# ML estimates for known or invented materials (not simulated directly)

With ML-r2SCAN, we obtain for Gd(TeO<sub>4</sub>)F [P1] a separation between the lowest conduction band and the next one of the same spin of 0.82 eV.
Calculations on MgTl<sub>2</sub>VZnSbO<sub>8</sub> [P3] with ML-r²SCAN+U yield a separation between the lowest conduction band and the next one of the same spin of 0.16 eV.